Estimated by a model fitted to DFT

Calculations on the delafossite PtCoO2(0001)/Fe2P-type palladium silicide (11-21) interface with surrogate r²SCAN+rVV10 yield an ideal work of separation (W_sep) of 5.02 J/m².
Calculations on the rhombohedral HgIn(11-20)/ζ-Fe2N-type divanadium carbide (010) interface with surrogate r²SCAN+rVV10 yield an ideal work of separation (W_sep) of 2.51 J/m².
With surrogate r²SCAN+rVV10, we obtain for the tetragonal Y2BiO2(001)/tetragonal lanthanum copper oxysulfide (001) interface (remark: this method failed a lab check: work of separation) an ideal work of separation (W_sep) of 1.98 J/m².
Calculations on Fm-3m Ir2P(100) on P63/mmc Zr2InN(0001) with surrogate r²SCAN+rVV10 yield an ideal work of separation (W_sep) of 6.49 J/m².